Predictions of a model fitted to DFT for materials that may not exist (not first-principles results):

ML-DFT-r2SCAN gives the interface between vanadium aluminum carbide and H-terminated diamond(111) an interface energy per unit area of 1.29 J m-2.
ML-r2SCAN+rVV10 gives non-crystalline Te-Si (24 at.% Si, balance Te) (remark: a learned potential made the glass) an elastic modulus (E) of 16.2 GPa.
ML-r2SCAN+rVV10 predicts that I222 Ag2BaSnS4(001) on R-3c Fe2O3(01-12), fit 2 (remark: this method failed a lab check) has an interfacial work of separation of 0.73 J m-2.
an ML model of a dielectric-dependent hybrid+SOC predicts that a PbHf0.75Ti0.25O3/sodium antimonate heterostructure grown on K0.5Ag0.5TaO3(001) (remark: this method failed a lab check) has a VBO (PbHf0.75Ti0.25O3 relative to NaSbO3) of 1.59 eV.